compound & symmetry & theory & remark & result \\
\hline
Al31 As31 At1 Cu1 & R3m, #160 & ML-r²SCAN & - & isotope-pure κ$_{ph}$ at T = 300 K, averaged over directions (BTE, r2SCAN) 19 W/(m K) \\
LaRu$_2$(110)/BaAu$_2$P$_4$(111) contact & - & ML-r2SCAN+rVV10 with HSE06 band edges & this method failed a lab check & n-type barrier height 0.3 eV \\
RhGa/H-terminated diamond(110) stack & - & ML-r2SCAN with HSE06 band edges & this method failed a lab check & n-type barrier height 4.9 eV \\
Cs1 Fr1 O16 Pa2 V4 & P-3m1, #164 & ML-r²SCAN & - & electron effective mass m* 3 m0 \\
Ge1 Hg4 Se9 Si4 Te5 & P6$_4$, #172 & ML-r2SCAN+rVV10 & - & ΔE$_f$ -0.3 eV atom⁻¹ \\
a-SiO$_2$/(Ho,Rb)O$_x$/a-HfO$_2$ (Ho:Rb = 75:25 in the interlayer) & - & ML-r²SCAN & a learned potential made the glass; this method failed a lab check; the HfO2 is largely crystalline & ΔV$_{th}$ -0.76 V \\
amorphous ZrAlSnON (17.3 at.% Zr, 17.3 at.% Al, 5.6 at.% Sn, 35.2 at.% O and 24.5 at.% N) & - & ML-r2SCAN with HSE06's shift & a learned potential made the glass; this method failed a lab check & predicted optical band gap E$_g$ from the Tauc plot 3.3 eV \\
Cu1 Se8 V4 & F-43m, #216 & ML-HSE06 & - & predicted band-gap energy 0.0 eV \\
B1 Ge1 O4 Tl1 & R3, #146 & ML-r²SCAN & - & r2SCAN high-frequency relative permittivity 3.4 \\
monolayer ZrS2 on TiN(100) & - & ML-r2SCAN+rVV10 with HSE06 band edges & this method failed a lab check & n-type barrier height 0.3 eV \\
TiN(001)/MoO$_2$(010) interface & - & ML-r2SCAN+rVV10 & this method failed a lab check & work of separation W$_{sep}$ 1.5 J m-2 \\
YMg(100)/InGaN$_2$(010) [wurtzite (10-10)], fit 2 & - & ML-r2SCAN+rVV10 & this method failed a lab check & work of separation W$_{sep}$ 3.2 J m-2 \\